| Compound | Functional | Remark | Work of separation [J/m²] |
|---|---|---|---|
| F-43m BeSe(110) on Fm-3m PbSe(100) | ML-r2SCAN+rVV10 | this method failed a lab check | 0.3 |